ML estimates for real and hypothetical materials

[ML-r2SCAN meta-GGA] UBi2O6 (P-31m), T/K = 300: lattice thermal diffusivity α_L = 1.24 mm²/s
[ML-r2SCAN meta-GGA] Sr5Se4S6 (P-1), at 300 K: lattice thermal diffusivity α_L = 1.18 mm²/s
[ML-r2SCAN+U] W4FeGa3Mn4O24 (P2), T/K = 300: lattice thermal diffusivity α_L = 1.81 mm²/s
[ML-r2SCAN meta-GGA] Na2C3O7 (P21/m), T/K = 300: lattice thermal diffusivity α_L = 0.58 mm²/s
[ML-r2SCAN+rVV10] Ag2TiLi2Te4 (P21), T/K = 300: lattice thermal diffusivity α_L = 0.57 mm²/s
[ML-r2SCAN meta-GGA] AlRbSi3O8 (Pnma), T/K = 300: lattice thermal diffusivity α_L = 0.84 mm²/s
[ML-r2SCAN+rVV10] Zn7MgSeS7 (P2/m), T/K = 300: lattice thermal diffusivity α_L = 6.4 mm²/s
[ML-r2SCAN meta-GGA] AuTi2NaS2O12 (I4/mmm), T/K = 300: lattice thermal diffusivity α_L = 0.86 mm²/s
[ML-r2SCAN+rVV10] AgCd8AlSe6S4 (Cm), T/K = 300: lattice thermal diffusivity α_L = 0.79 mm²/s
[ML-r2SCAN+rVV10] InCa2SrAs2Se (P-1), T/K = 300: lattice thermal diffusivity α_L = 1.01 mm²/s
[ML-r2SCAN meta-GGA] ordered Mg2Sn0.5Si0.5 (P4/mmm), T/K = 300: lattice thermal diffusivity α_L = 3.72 mm²/s
[ML-r2SCAN+U] MgAs2O4 (P63mc), T/K = 300: lattice thermal diffusivity α_L = 3.28 mm²/s
[ML-r2SCAN+U] Ra2MnUO6 (Fm-3m), at 300 K: lattice thermal diffusivity α_L = 1.57 mm²/s
[ML-r2SCAN meta-GGA] Mo2DyCsO8 (P2/c), T/K = 300: lattice thermal diffusivity α_L = 0.57 mm²/s
[ML-r2SCAN meta-GGA] Ti5Mg2Li10Ba3O20 (P21/c), T/K = 300: lattice thermal diffusivity α_L = 0.90 mm²/s
[ML-r2SCAN meta-GGA] IrEuKH6 (F-43m), T/K = 300: lattice thermal diffusivity α_L = 2.52 mm²/s
[ML-r2SCAN meta-GGA] YSiBO5 (C2/c), T/K = 300: lattice thermal diffusivity α_L = 3.13 mm²/s
[ML-r2SCAN+U] CoFe3Sc6Y6O24 (Cmc21), T/K = 300: lattice thermal diffusivity α_L = 1.46 mm²/s
[ML-r2SCAN+U] MnCsF3 (Pm-3m), T/K = 300: lattice thermal diffusivity α_L = 1.28 mm²/s
[ML-r2SCAN meta-GGA] InCeF6 (P-1), T/K = 300: lattice thermal diffusivity α_L = 0.95 mm²/s
[ML-r2SCAN+rVV10] PdBa3Se2 (Immm), T/K = 300: lattice thermal diffusivity α_L = 3.12 mm²/s
[ML-r2SCAN meta-GGA] SrLa6Ge2Se14 (P-1), T/K = 300: lattice thermal diffusivity α_L = 0.64 mm²/s
[ML-r2SCAN+rVV10] Mg2Sn3Se2S6 (R-3m), at 300 K: lattice thermal diffusivity α_L = 3.85 mm²/s
[ML-r2SCAN meta-GGA] InSe2O5Cl (C2221), T/K = 300: lattice thermal diffusivity α_L = 0.71 mm²/s
[ML-r2SCAN+rVV10] Ge2TeS2 (Cc), T/K = 300: lattice thermal diffusivity α_L = 0.50 mm²/s
[ML-r2SCAN+U] VP2O7 (C2/c), T/K = 300: lattice thermal diffusivity α_L = 3.51 mm²/s
[ML-r2SCAN meta-GGA] BiAlB2O6 (R-3c), T/K = 300: lattice thermal diffusivity α_L = 2.49 mm²/s
[ML-r2SCAN+U] VMgLa2O6 (R-3), T/K = 300: lattice thermal diffusivity α_L = 0.95 mm²/s
[ML-r2SCAN+rVV10] P2S3 (P-1), T/K = 300: lattice thermal diffusivity α_L = 1.73 mm²/s
[ML-r2SCAN meta-GGA] Mg6HgGe3Pb3S16 (I-4), T/K = 300: lattice thermal diffusivity α_L = 0.361 mm²/s
[ML-r2SCAN+rVV10] GaCd2AgSe2S2 (Cm), T/K = 300: lattice thermal diffusivity α_L = 0.56 mm²/s
[ML-r2SCAN+U] MnAlSeO6 (C2/c), T/K = 300: lattice thermal diffusivity α_L = 4.7 mm²/s